# Machine-learning estimates for materials that may not exist (not calculations)

We ran ML-DFT-HSE06 on Ca$_8$Sb$_4$O$_{17}$ in C222$_1$ and found that its estimated VBM–CBM gap is 2.78 eV.